Machine-learning estimates, not calculations

monoclinic ZrO2, complex of interstitial Li and one P atom in place of a host O atom at nearest-neighbour separation | ML-HSE06 | energy lowering upon pairing, P_O(+7) + Li_i(+1) → P_O–Li_i(+8): -0.67 eV
C (space group Fd-3m), Bi at a C site next to Sc replacing a C atom | surrogate HSE06 | association energy for Bi_C(+1) + Sc_C(-1) → Bi_C–Sc_C(0): 2.28 eV
4H-SiC, Si-site Ni with an adjacent Si vacancy carrying total charge +2 | ML-predicted r2SCAN | migration barrier: 5.02 eV
zinc-blende AlAs, Fe in place of one Al atom paired with Hf substituting for Al | surrogate HSE06 | complex binding energy, Fe_Al(0) + Hf_Al(+1) → Fe_Al–Hf_Al(+1): 0.16 eV
zinc-blende SiGe (space group F-43m), boron substituting for germanium next to a Ga_Ge substitution, an ordered alloy | surrogate HSE06 | energy gain upon B_Ge(-1) + Ga_Ge(-1) → B_Ge–Ga_Ge(-2): -0.29 eV
anatase TiO2 (space group I41/amd, No. 141), vanadium interstitial migration, doubly positive | estimated DFT (r2SCAN) | migration barrier: 1.17 eV
Y2O3, interstitial F atoms [+1], bixbyite | surrogate r2SCAN | hopping barrier for long-range diffusion: 2.08 eV
bixbyite In2O3, Re atom occupying an In site next to Ti substituting for In | estimated HSE06 | Fermi-level-dependent binding energy at the host's own trapped hole's level: -1.05 eV
orthorhombic Si2N2O, complex of W substituting for Si and the Mn_i defect at nearest-neighbour separation | estimated HSE06 (remark: shallow levels aren't counted) | 0/-1 level relative to the VBM: 4.9 eV
α-Al2O3, one N atom in an interstitial position and Ga substituting for Al side by side | ML-estimated HSE06 (remark: shallow levels aren't counted) | ε(+2/+1) above the valence band maximum: 1.55 eV
Hf0.5Zr0.5O2 in hafnia's polar orthorhombic form, with Hf and Zr in alternate (001) planes, Y on Hf's site next to interstitial Zr | ML-predicted HSE06 | reaction energy gain for Y_Hf(-1) + Zr_i(+1) → Y_Hf–Zr_i(0): 0.41 eV
wurtzite GaN, Cd_Ga-Sb_Ga pair | ML-predicted HSE06 | binding energy (positive if they attract) (Cd_Ga(-1) + Sb_Ga(+2) → Cd_Ga–Sb_Ga(+1)): 0.92 eV
alpha-quartz SiO2 (space group P3221), extra, interstitial K atom beside a Cu atom at an interstitial site | ML-estimated HSE06 | binding energy of the pair in charge state 0: 1.93 eV
β-Si3N4, Ca on Si's site next to La on Si's site | surrogate HSE06 (remark: shallow levels aren't counted) | ε(-1/-2) referenced to the valence band edge: 1.91 eV
2H-MoS2 (space group P63/mmc), F on S's site next to Nb on Mo's site | estimated HSE06 | binding energy in the neutral charge state: 1.35 eV
CaF2 (space group Fm-3m), As interstitial in charge state -1, fluorite-type | estimated HSE06 | energy barrier for diffusion (excluding formation): 0.68 eV
Ni (space group Fm-3m), C migration by the vacancy mechanism, fcc, on Ni's site, paired with a vacancy of Ni | ML-r2SCAN | kinetic barrier to long-range diffusion: 1.17 eV
rhombohedral LaAlO3 (space group R-3c), nearest-neighbor pair of a La_i interstitial and C replacing an O atom | ML-estimated HSE06 (remark: shallow levels aren't counted) | ε(0/-1) above the valence band maximum: 5.01 eV
hexagonal BN, C on N's site next to Sr on B's site | estimated HSE06 | pair binding energy (C_N(0) + Sr_B(+1) → C_N–Sr_B(+1)): 1.59 eV
bixbyite Sc2O3, Fe_Sc-O_i pair | ML-predicted HSE06 | binding energy (positive if they attract) (Fe_Sc(0) + O_i(0) → Fe_Sc–O_i(0)): 0.28 eV
monoclinic HfO2, F_i-Fe_i complex | estimated HSE06 (remark: shallow levels aren't counted) | transition level below conduction band (+3/+2): 4.79 eV
ceria (CeO2), Sn in place of one Ce atom beside C in place of one O atom | ML-estimated HSE06 | complex binding energy for total charge -2: 0.98 eV
wurtzite BeO, Ti atom occupying a Be site beside S replacing an O atom | ML-estimated HSE06 | binding energy of the complex formed via S_O(0) + Ti_Be(+2) → S_O–Ti_Be(+2): 0.64 eV
zinc-blende GaAs (space group F-43m), complex of the Ca_Ga substitutional defect and substitutional Mg on the Ga site at nearest-neighbour separation | ML-predicted HSE06 (remark: shallow levels aren't counted) | charge transition level (-1/-2) below the conduction band minimum: 1.03 eV